Estimates, from a fitted model

For each compound: ML-estimated band gap [electronvolts]; ML-estimated bulk modulus [GPa]; ML-estimated formation enthalpy [eV/atom]; ML-estimated coefficient of linear thermal expansion [10⁻⁶/K]
CsErO2: 4.74 88 -3.0 13
cubic Mg3N1.84As0.16 (Ia-3): 2.56 119 -0.9 11
Al2Te0.05Se2.95: 3.09 39.2 -1.2 10
TlBiAs2S6: 1.56 25.9 -0.25 17
Ag2Pd0.7Pt0.3S2: 0.76 69 -0.24 15
P2WO6: 2.82 47.2 -2.2 11
KCo2O4: 0.98 66 -1.4 18
CsMn2Cl7: 2.10 15.0 -1.5 28
BaI1.94Br0.06: 5.28 20.9 -2.1 35
Ba2ZnAg2(SO)2: 2.26 69 -1.7 16
SmHg3GeO5: 2.45 76 -1.7 14
Sr0.97Ca0.03V2P2O9: 1.88 96 -2.8 8
YbMg2TaO6: 3.66 162 -3.4 8
Sr3As2: 1.17 39.4 -1.2 17
SrZnGeN4O10: 3.79 41.9 -1.0 19
Ga2Cu2O5: 2.72 123 -1.6 7.9